Predictions of a model fitted to DFT for real and hypothetical materials (not simulated directly):

We ran ML-r2SCAN+rVV10 on K5CuAs2 (P63/mmc) and found that its static permittivity is 11.2.
When K6CuSi2O8 (P-1, No. 2) is calculated with ML-r2SCAN and HSE06, the static permittivity is 6.8.
When LGS (P3, No. 143) is calculated with ML-r2SCAN+U and HSE06, the static permittivity is 24.6.
We ran ML-r2SCAN and HSE06 on Zr2V3CoS9 (Cm) and found that its static permittivity is 20.5.
We ran ML-r2SCAN on Hg3V2O6 (P-1, No. 2) and found that its static permittivity is 14.2.
We ran ML-r2SCAN and r2SCAN+rVV10 on K2HgGeAs6 (P42/m) and found that its static permittivity is 11.4.
We ran ML-r2SCAN on Sr3Ga(BO3)3 (P-1, No. 2) and found that its static permittivity is 8.6.
We ran ML-r2SCAN on La7YIn7N15 (P-1, No. 2) and found that its static permittivity is 41.9.
We ran ML-r2SCAN on BaSrCa2As2O (P-1, No. 2) and found that its static permittivity is 19.9.
When CePrPbSe4 (R3, No. 146) is calculated with ML-r2SCAN, the static permittivity is 27.0.
When K2CdSiSe2Te2 (Fmm2, No. 42) is calculated with ML-r2SCAN, the static permittivity is 9.5.
We ran ML-r2SCAN and r2SCAN+rVV10 on La3Te4AsS2 (P2_1, No. 4) and found that its static permittivity is 25.6.
We ran ML-r2SCAN+U and HSE06 on CuFe2(As2O7)2 (P2_1/c, No. 14) and found that its static permittivity is 8.5.
When sodium aluminum dioxide (R-3m, No. 166) is calculated with ML-HSE06, the static permittivity is 8.5.
We ran ML-r2SCAN on Th2V2Ga3Ag3O15 (Cc) and found that its static permittivity is 16.6.
We ran ML-r2SCAN on NaNbSe2 (P6_3/mmc, No. 194) and found that its static permittivity is 13.5.
When C15H10ClN3O5 (P-1) is calculated with ML-r2SCAN, the static permittivity is 4.50.
We ran ML-r2SCAN on rubidium closo-dodecaborate (Fm-3, No. 202) and found that its static permittivity is 4.04.
When K3Y3Sb4 (I-43d) is calculated with ML-r2SCAN, the static permittivity is 17.1.
When Gd3YHf2O10 (Pnma, No. 62) is calculated with ML-r2SCAN, with HSE06's ε∞, the static permittivity is 22.9.
We ran ML-HSEsol on Ta2CoRhSn2 (Pm) and found that its static permittivity is 28.3.
We ran ML-HSE06 on Na3Ba2NbN4 (C2/c, No. 15) and found that its static permittivity is 15.3.
We ran ML-r2SCAN+U and HSE06 on eriochalcite (CuCl2·2H2O) and found that its static permittivity is 6.28.
We ran ML-r2SCAN and r2SCAN+rVV10 on Lu2ScGaTe4S2 (Cmc2_1, No. 36) and found that its static permittivity is 13.6.
We ran ML-r2SCAN and r2SCAN+rVV10 on ZnHg2Se3 (Imm2) and found that its static permittivity is 19.2.
When RbBrO4 (Pnma) is calculated with ML-HSE06, the static permittivity is 5.67.
We ran ML-r2SCAN on Bi2Cu2ZrO4Se2 (I4/mmm, No. 139) and found that its static permittivity is 86.
We ran ML-r2SCAN and r2SCAN+rVV10 on AsSbS3 (Pnma, No. 62) and found that its static permittivity is 59.0.
We ran ML-r2SCAN and r2SCAN+rVV10 on CaSc2Te4 (I-42d, No. 122) and found that its static permittivity is 27.2.
We ran ML-r2SCAN on Ca2ScInS5 (C2/c, No. 15) and found that its static permittivity is 19.7.
When HgBe2P3H3Te (Cmc21) is calculated with ML-HSEsol, the static permittivity is 8.8.
We ran ML-r2SCAN on Mg4TeSe3 (Pmn21) and found that its static permittivity is 6.9.